Crystal; Symmetry; Theory; Result
ScGa₁₅N₁₆; I4̄3m; ML-r2SCAN; electronic contribution to the dielectric constant 5.56
Zn₂Th₅Se₁₂; P2₁2₁2₁; ML-r2SCAN; electronic contribution to the dielectric constant 9.1
SrMg4O5; Pmmn; ML-r2SCAN; electronic contribution to the dielectric constant 3.22
Ca₄As₂O; Cmcm; ML-r2SCAN and r2SCAN+rVV10; electronic contribution to the dielectric constant 7.00
Na₂TaNbN₄; Cm; ML-r2SCANh; electronic contribution to the dielectric constant 6.93
GeBAsO; Cm; ML-HSE06; electronic contribution to the dielectric constant 7.52
NiGeN₂; Pna2₁; ML-HSE06; electronic contribution to the dielectric constant 6.25
Cu₂CrS₄; I4̄2m; ML-r2SCAN and r2SCAN+rVV10; electronic contribution to the dielectric constant 9.0
GdMnGe₂O₇; Cmme; ML-HSE06; electronic contribution to the dielectric constant 3.89
Th₃ZrO₈; R3̄m; ML-r2SCANh; electronic contribution to the dielectric constant 4.42
MoOBr₄; I4; ML-r2SCAN and r2SCAN+rVV10; electronic contribution to the dielectric constant 6.43
NaTaO₃; Pm3̄m; ML-r2SCANh; electronic contribution to the dielectric constant 4.44
KY₃Mn₄BO₁₃; Cc; ML-r2SCAN+U and HSE06; electronic contribution to the dielectric constant 5.11
Sr₈Sb₂P₂SO; P2₁; ML-HSE06; electronic contribution to the dielectric constant 6.59
Zn₃Be₄O₇; P2₁; ML-r2SCAN; ε_elec from r2SCAN 3.42
CrO(PO₄); I4/mcm; ML-HSE06; electronic contribution to the dielectric constant 3.57